Wherever a method is named below, the value is a machine-learned estimate of what it would give, not a calculation or measurement. Some random noise has been added.

The ML-predicted r2SCAN number for the interfacial segregation energy (energy at the preferred interface site, taking the semiconductor interior as zero) of the Mg_Si substitutional defect placed at the VGe2 (CrSi2 type)-on-Si(111) interface (remark: an idealized interface) is -3.06 eV.
Modelling Zn(0001) deposited over an amount of C equivalent to 0.60 ML on B-ended W2B(001) (CuAl2 structure) (remark: not checked against measurements) with ML-predicted r2SCAN, one finds that the work of separation (relaxed, with the impurity staying on whichever surface gives the lower energy) is 1.0 J/m2.
This section concerns Ta2O5(111) (B-type pentoxide structure) coated with In(101), with F at a coverage of 0.40 ML at the boundary (remark: not checked against measurements), whose film-substrate work of separation (including relaxation, with the impurity remaining on the surface where it is more stable) in ML-predicted r2SCAN is 0.85 J/m2.
The entry for the Se-on-O substitution directly beside the C_In substitutional defect in bixbyite In2O3 records the ML-predicted HSE06 binding energy (drop in energy from two distant neutral defects to one neutral pair) as about 0.9 eV.
The cluster binding energy (isolated neutral vacancy and dopants minus the neutral cluster) obtained with ML-predicted HSE06 for a vacancy whose nearest neighbours include one Zn and three Sn in Ge is 3.0 eV.
For the pair binding strength (energy by which the neutral pair lies below its separate neutral constituents) of the Cr-on-Ge substitution with Cl on a host lattice site as its nearest neighbour in Ge (Fd-3m), ML-predicted HSE06 yields about 1.6 eV.
System: In at a site normally held by Ge at the boundary between Ge(001) and a film of Ti5Ge3 (Mn5Si3 type) (remark: an idealized interface); functional: ML-predicted r2SCAN; segregation energy (final minus initial energy as the dopant leaves the semiconductor interior for the best interface site): -0.5 eV.
[ML-predicted r2SCAN] The segregation energy per atom (most stable interface position minus a position inside the semiconductor) for H at an interstitial site where ZrGe2 meets Si(001) (remark: an idealized interface) is -1.2 eV.
For the work of separation (relaxed, with the impurity staying on whichever surface gives the lower energy) of a film of In(101) on Co2Si-type Ni2Si(210) with Al at a dose of 1.0e15 cm^-2 at the interface (remark: this method has passed no lab check, and failed one on pairs that react), ML-predicted r2SCAN+rVV10 yields 1.63 J/m².
Density functional theory with ML-predicted HSE06 puts the defect-pair binding energy (all species neutral, positive for attraction) for the Zn_Te substitutional defect as a nearest neighbour of C substituting for Mo in monolayer MoTe2 at about 1.4 eV.
What does ML-predicted r2SCAN+rVV10 give for the relaxed work of separation (impurity left on the energetically preferred surface) of Cu(001) on ζ-Fe2N-type V2C(111) with O at 6.7 atoms per nm² trapped beneath the film (remark: this method has passed no lab check, and failed one on pairs that react)? 1.53 J/m2.
